1. Rb<sub>2</sub>FeF<sub>4</sub> (P2<sub>1</sub>/m): ML-r²SCAN+U+rVV10 energy of formation -2.79 eV/atom